Estimates, from a fitted model

ML-estimated bulk modulus [GPa]
RuLu6Sb2 = 74
HfS1.97In0.03 = 38.0
Ag2FGeO5 = 57
CaNi4Ga8 = 105
Pt3Cu1.1N0.45C1.35 = 198
Zn0.97Ti0.52Ge0.6Si0.9O5 = 128
Pr2Se3O9 = 48.3
LuO = 168
MgCa2S7Si2 = 49.0
Ca1.0098Sr0.0102O2 = 104
GeO = 39.6
NdFeAsO0.96F0.04 = 95
Yb2C2.76Br0.24 = 96
K2Se5 = 16.7
Ge3As2SO12 = 31.1
H8K2MgO12Se2 = 27.3
Sn2Ti3ZrO12 = 194
InAg = 68
Re0.2Sb0.8O3 = 104
ZnLiF3 = 79
Ba2In15Bi10 = 40.8
RhCeO3 = 180
TeNb2 = 104
Ta0.67W0.33B = 327
Sm4GaHg = 53
HV = 163
CuTiF6 = 16.3
LiLaAl = 41.5
Hf7C8 = 244
Fe3N2 = 194
Hf3Al2C = 140
Be3P2 = 98